# Surrogate-model predictions for materials that may not exist (not first-principles results)

At the ML-r²SCAN+rVV10 level, Fm-3m NaCl(110) on P63/mmc WS2(0001) shows a smallest cross-interface atomic separation of 3.2 angstrom.
At the ML-r²SCAN+rVV10 level, sillenite-type Bi12GeO20(100) with a cubic antiperovskite K3OI(100) overlayer shows a smallest cross-interface atomic separation of 2.0 angstrom.
According to ML-r²SCAN+rVV10, F-43m BP(110) on P-62m SrAs(10-10) has a smallest cross-interface atomic separation of 2.2 angstrom.
At the ML-r²SCAN+rVV10 level, anosovite-type Ta3N5(001) with a cubic InSb(110) overlayer shows a smallest cross-interface atomic separation of 2.2 angstrom.
At the ML-r²SCAN+rVV10 level, tetragonal AgTcO4(001) with a face-centered cubic Pt(111) overlayer, lattice match 2 shows a smallest cross-interface atomic separation of 2.1 angstrom.
According to ML-r²SCAN+rVV10, I41md NbP(001) on Pnma CoB(210) has a smallest cross-interface atomic separation of 2.2 angstrom.
According to ML-r²SCAN+rVV10, monoclinic ZrS3(001) with a cubic LuPd(100) overlayer has a smallest cross-interface atomic separation of 2.5 angstrom.
At the ML-r²SCAN+rVV10 level, hexagonal InGaO3(10-12) with a hexagonal LaCu2(0001) overlayer shows a smallest cross-interface atomic separation of 2.2 angstrom.
According to ML-r²SCAN+rVV10, rhombohedral ZnSnF6(01-12) with a rhombohedral RbDyS2(0001) overlayer has a smallest cross-interface atomic separation of 2.8 angstrom.
According to ML-r²SCAN+rVV10, tetragonal Hf3Ge(100) with a cubic Ca(100) overlayer has a smallest cross-interface atomic separation of 3.0 angstrom.
According to ML-r²SCAN+rVV10, cubic BaSe(100) with a bct In(101) overlayer, lattice match 2 has a smallest cross-interface atomic separation of 2.9 angstrom.
According to ML-r²SCAN+rVV10, cubic BeSe(110) with a cubic ScAl3(111) overlayer has a smallest cross-interface atomic separation of 2.4 angstrom.
At the ML-r²SCAN+rVV10 level, Pnma CoB(110) on P63/mmc AgCoO2(10-10) shows a smallest cross-interface atomic separation of 1.5 angstrom.
At the ML-r²SCAN+rVV10 level, tetragonal Ba2SnO4(001) with a tetragonal Ni2B(101) overlayer, lattice match 2 shows a smallest cross-interface atomic separation of 1.8 angstrom.
At the ML-r²SCAN+rVV10 level, rhombohedral InGaZnO4(11-20) with a cubic VN(100) overlayer shows a smallest cross-interface atomic separation of 2.0 angstrom.
At the ML-r²SCAN+rVV10 level, orthorhombic AlGaN2(010) [wurtzite (10-10)] with a CuAu-type NbIr(100) overlayer shows a smallest cross-interface atomic separation of 2.0 angstrom.
At the ML-r²SCAN+rVV10 level, tetragonal Cu2ZnSiTe4(110) with a tetragonal VNi3(112) overlayer shows a smallest cross-interface atomic separation of 2.3 angstrom.
At the ML-r²SCAN+rVV10 level, orthorhombic perovskite BaTiO3(100) with a D03 Fe3Si(111) overlayer shows a smallest cross-interface atomic separation of 1.9 angstrom.
At the ML-r²SCAN+rVV10 level, P4/nmm NaMgAs(001) on Fddd RuGa2(001) shows a smallest cross-interface atomic separation of 2.6 angstrom.
At the ML-r²SCAN+rVV10 level, I41/amd Sn(100) on F-43m AlAs(100) shows a smallest cross-interface atomic separation of 2.7 angstrom.
At the ML-r²SCAN+rVV10 level, cubic LiCl(100) with a cubic InP(110) overlayer shows a smallest cross-interface atomic separation of 2.6 angstrom.
At the ML-r²SCAN+rVV10 level, cubic HfO2(111) with a trigonal BeF2(10-10) overlayer shows a smallest cross-interface atomic separation of 1.6 angstrom.
According to ML-r²SCAN+rVV10, cubic Y2Ti2O7(110) with a cubic TiN(100) overlayer has a smallest cross-interface atomic separation of 1.9 angstrom.
At the ML-r²SCAN+rVV10 level, P63mc BeO(10-10) on Fm-3m Rh2P(111) shows a smallest cross-interface atomic separation of 2.2 angstrom.
According to ML-r²SCAN+rVV10, cubic BaZrO3(110) with a cubic CsHgF3(110) overlayer has a smallest cross-interface atomic separation of 2.0 angstrom.
According to ML-r²SCAN+rVV10, cubic ScPd3(111) with an orthorhombic BaAg2(011) overlayer has a smallest cross-interface atomic separation of 2.7 angstrom.
At the ML-r²SCAN+rVV10 level, cubic PbS(100) with a face-centered cubic Al(111) overlayer shows a smallest cross-interface atomic separation of 2.5 angstrom.
At the ML-r²SCAN+rVV10 level, fcc Cu(111) with an orthorhombic Ag2GeS3(010) overlayer, lattice match 2 shows a smallest cross-interface atomic separation of 2.2 angstrom.
At the ML-r²SCAN+rVV10 level, trirutile-type MgTa2O6(100) with an orthorhombic K2SO4(001) overlayer shows a smallest cross-interface atomic separation of 2.1 angstrom.
At the ML-r²SCAN+rVV10 level, orthorhombic SrCaSn(100) with a bct In(101) overlayer shows a smallest cross-interface atomic separation of 3.0 angstrom.
According to ML-r²SCAN+rVV10, Fd-3m LaRh2(110) on Cc Ga2Se3(010) has a smallest cross-interface atomic separation of 2.4 angstrom.
At the ML-r²SCAN+rVV10 level, tetragonal WSi2(001) with a NaCl-type KH(100) overlayer shows a smallest cross-interface atomic separation of 1.6 angstrom.